# Machine-learning estimates for materials that may not exist (not calculations)

ML-r²SCAN+rVV10 with HSE06 band edges gives the PtTe(0001)/WSe2(0001) interface (remark: this method failed a lab check) an Ec − EF at the interface of 0.9 eV.
ML-r²SCAN+rVV10 with HSE06 band edges predicts that the ScSi(010)/RbCl(100) interface (remark: this method failed a lab check) has an Ec − EF at the interface of 0.6 eV.